Estimates for ideal, clean interfaces

{"formula": "P6/mmm HfB2(10-11) on Pm-3m TiRu(100)", "xc": "estimated r2SCAN+rVV10", "interfacial work of separation [J/m^2]": 4.8}
{"formula": "P4/mmm TiAl(101) on an Im3̄m Li(110) substrate", "xc": "estimated r2SCAN+rVV10", "interfacial work of separation [J/m^2]": 1.8}
{"formula": "Al-ended Ti₂AlN(0001) covered by Zn(0001)", "xc": "estimated r2SCAN+rVV10", "remark": "this method has passed no lab check, and failed one on pairs that react", "interfacial work of separation [J/m^2]": 1.56}
{"formula": "P6222 NbGe2(10-11) on Im-3m Li(100)", "xc": "estimated r2SCAN+rVV10", "interfacial work of separation [J/m^2]": 2.18}
{"formula": "P4/mmm MnPt(101) on Pa-3 PdSb2(100)", "xc": "estimated r2SCAN+rVV10", "interfacial work of separation [J/m^2]": 1.89}
{"formula": "P4/mmm NbIr(110) on an Im3̄m Mo(111) substrate", "xc": "estimated r2SCAN+rVV10", "interfacial work of separation [J/m^2]": 4.85}
{"formula": "P4/mmm Sr₂Nb₅O₉(001) on a Fm3̄m KCl(100) substrate", "xc": "estimated r2SCAN+rVV10", "remark": "this method failed a lab check: work of separation", "interfacial work of separation [J/m^2]": 0.48}
{"formula": "Im-3m Ta(110) on P-4m2 HgCdTe2(112) [zincblende (110)]", "xc": "estimated r2SCAN+rVV10", "remark": "this method failed a lab check: work of separation", "interfacial work of separation [J/m^2]": 2.16}
{"formula": "Pbcn FeAl₃Si₂(100) on a Cmce Ba₂PdF₆(100) substrate", "xc": "estimated r2SCAN+rVV10", "remark": "this method failed a lab check: work of separation", "interfacial work of separation [J/m^2]": 1.42}
{"formula": "I4/mmm TiAl₃(001) on a P6₃/mcm Nb₅N₆(101̄0) substrate", "xc": "estimated r2SCAN+rVV10", "interfacial work of separation [J/m^2]": 4.06}
{"formula": "I4/m Nb₅Se₄(110) on a P2₁/m Nb₂Se₃(101̄) substrate", "xc": "estimated r2SCAN+rVV10", "interfacial work of separation [J/m^2]": 0.52}
{"formula": "Pm3̄m CoGa(111) on a Pn3̄m Cu₂O(111) substrate", "xc": "estimated r2SCAN+rVV10", "remark": "this method failed a lab check: work of separation", "interfacial work of separation [J/m^2]": 2.46}
{"formula": "Pnma Pt2Ge3(201) on I4/mmm ZrH2(101)", "xc": "estimated r2SCAN+rVV10", "interfacial work of separation [J/m^2]": 2.33}
{"formula": "P4/nmm BiOF(001) on a P6₃mc BeO(101̄0) substrate", "xc": "estimated r2SCAN+rVV10", "interfacial work of separation [J/m^2]": 0.86}
{"formula": "B-ended W₂B(001) covered by Ni(001)", "xc": "estimated r2SCAN+rVV10", "remark": "this method has passed no lab check, and failed one on pairs that react", "interfacial work of separation [J/m^2]": 4.5}
{"formula": "I-42d CaGeN2(101) on P-3m1 MgO2H2(0001)", "xc": "estimated r2SCAN+rVV10", "interfacial work of separation [J/m^2]": 1.27}
{"formula": "P6₃/m Sr₃GaN₃(0001) on a R3̄m TlSbTe₂(0001) substrate", "xc": "estimated r2SCAN+rVV10", "interfacial work of separation [J/m^2]": 0.44}
{"formula": "Pnma Cr3C(001) on I4/mmm Mn2Au(001)", "xc": "estimated r2SCAN+rVV10", "interfacial work of separation [J/m^2]": 4.68}
{"formula": "R3̄m NiBr₂(0001) on a Pnnm FeP₂(010) substrate", "xc": "estimated r2SCAN+rVV10", "interfacial work of separation [J/m^2]": 0.26}
{"formula": "Fm-3m Pd(111) on Pm-3m Ti3InN(111)", "xc": "estimated r2SCAN+rVV10", "interfacial work of separation [J/m^2]": 4.9}
{"formula": "Fm3̄m PtSn₂(110) on a Fddd BaAu₂P₄(001) substrate", "xc": "estimated r2SCAN+rVV10", "remark": "this method failed a lab check: work of separation", "interfacial work of separation [J/m^2]": 1.22}
{"formula": "Pnma ZrGe(010) on Fm-3m ZrB12(110)", "xc": "estimated r2SCAN+rVV10", "interfacial work of separation [J/m^2]": 3.3}
{"formula": "Pmn2₁ Ag₃PS₄(010) on a P4₂/nmc ZrO₂(101) substrate", "xc": "estimated r2SCAN+rVV10", "interfacial work of separation [J/m^2]": 0.65}
{"formula": "R3̄m Bi₃Se₄(0001) on a R3̄ ZnSnF₆(011̄2) substrate", "xc": "estimated r2SCAN+rVV10", "remark": "this method failed a lab check: work of separation", "interfacial work of separation [J/m^2]": 0.3}